# Learned estimates of DFT results for real and hypothetical materials

Formula	Symmetry	System	Method	Remark	Result
Pb2MnSi2O7	P42/mnm	-	ML-r2SCAN	without LO-TO splitting	highest-frequency Γ mode without LO–TO splitting 1031 cm⁻¹
BaCuPO4F	#19	-	ML-HSE06	-	optical dielectric constant 3.0
CdBaOS	#186	-	ML-r2SCAN	-	effective hole mass 1.5 m_0
InRhBa	#14	-	ML-r²SCAN+rVV10	-	formation energy per atom -0.5 eV per atom
a-Tm0.6Be0.4O0.79N0.34/4H-SiC heterojunction	-	-	ML-r²SCAN with hybrid band edges	a learned potential made the glass; this method failed a lab check; 4f levels left out	electron barrier height 0.2 eV
amorphous Si53B24Zr14Ca9 oxide	-	-	ML-r2SCAN	a learned potential made the glass	ε_s 6.0
Nb6Cu3Ni2AgF24	P-1	-	ML-r²SCAN+U	-	compression modulus 36 GPa
Y(0001) contact to arsenene monolayer	-	-	ML-r²SCAN+rVV10 with HSE06 band edges	this method failed a lab check	Φ_Bn 1.1 eV
Mg4Ga2SnTe2N10	P-1	-	ML-r²SCAN+rVV10	-	formation energy per atom -0.4 eV per atom
AuScBaSi3	#69	V(Au)⁰ defect, at the Au-rich extreme	ML-r2SCAN	-	formation energy 1.8 eV
CaSrPt	F-43m	-	ML-r²SCAN+rVV10	-	formation energy per atom -0.7 eV per atom
luzonite-type Ga3InAs4	-	V(As) defect	ML-DD-RSH-CAM	further charges may be stable	(0/-1) acceptor level above the valence band 0.9 eV
LaAlO3/CaTiO3 heterojunction, coherently strained to (001)-oriented K0.5Na0.5NbO3	-	-	an ML model of a dielectric-dependent hybrid with spin–orbit coupling	this method failed a lab check	conduction band offset of CaTiO3 with respect to LaAlO3 -1.5 eV
dimolybdenum nitride (Mo2N)	#194	(10-12) slab	ML-r2SCAN	-	E_vac − E_F 4.3 eV
melt-quenched amorphous Al0.55B0.45O0.33N0.78	-	-	ML-r²SCAN with HSE06's shift	a learned potential made the glass; this method failed a lab check	predicted Tauc band gap 4.5 eV
ScNi2Ga on GaN(000-1)	-	-	ML-r2SCAN	-	interfacial energy per unit area (γ_int) 0.3 J m⁻²